Surrogate-model predictions

compound	symmetry	system	method	remark	result
3C-SiC	F-43m	H–Ge defect pair (HC–GeSi)	ML-DFT-HSE06	-	binding energy of the complex ((Ge_Si–H_C) (q = +1) from Ge_Si (q = 0) + H_C (q = +1), energy cost of separating the pair) 0.28 eV
wurtzite BeO	P6_3mc	Zn–Re defect pair (ZnBe–ReBe)	ML-predicted DFT-HSE06	shallow levels aren't counted	triple acceptor level (2-/3-) above Ev 8.56 eV
rock-salt TiC	-	vacancy-assisted diffusion of substitutional Zn on C sites	ML-predicted DFT-r2SCAN	-	migration barrier 4.5 eV
WSe2	P63/mmc	Te migration by the interstitial mechanism, bulk 2H, charge +2	ML-predicted DFT-r2SCAN	-	migration barrier 1.28 eV
α-Ge	-	O–Ga defect pair (OGe–GaGe)	ML-DFT-HSE06	-	binding energy of the complex (neutral pair from neutral constituents, energy cost of separating the pair) 1.3 eV
wurtzite ZnO	P6_3mc	Ga–Fe defect pair (GaZn–FeZn)	surrogate DFT-HSE06	-	binding energy of the complex (neutral pair from neutral constituents, energy cost of separating the pair) 0.02 eV
diamond cubic Si	Fd-3m	interstitial Na next to interstitial vanadium (V, which isn't a vacancy)	surrogate DFT-HSE06	-	binding energy of the complex ((Na_i–vanadium_i) (q = +2) from Na_i (q = +1) + vanadium_i (q = +1), energy cost of separating the pair) -0.06 eV
zinc-blende GaP	-	In–Fe defect pair (InGa–FeGa)	ML-predicted DFT-HSE06	-	binding energy of the complex ((Fe_Ga–In_Ga) (q = -1) from Fe_Ga (q = -1) + In_Ga (q = 0), energy cost of separating the pair) 0.04 eV